Estimates, from a fitted model

Table. ML-estimated tensile modulus [GPa].
Sb0.1Sn0.9Au5, 57
S0.75Co0.25, 173
Ba0.42Ni4Sb6.3Sn5.7, 117
IrSiV, 281
Ga4Sb4SeZn, 80
CdPt5Se, 147
C9OV8Zr2, 379
C3O3Ru (No. 14), 26.0
Cd2O8Ru3, 134
Si0.31Ge0.69, 133
Sr15Ca4Gd2Al2O25, 140
N3Nb3O7Ti7, 308
C3HfTiW, 480
Y4.26TeMg0.74, 75
Ta0.66Fe0.34, 247
Co1.32Cr0.68S3, 115
La0.98Sr1.02NiO4, 157
Ge2N2S, 124
AlHoN, 199
B3C4La4, 131
C4HfNbTiY, 368
C6N2Rb4Te, 19.3
V0.82Nb0.18, 104
BO4RbSi (No. 14), 110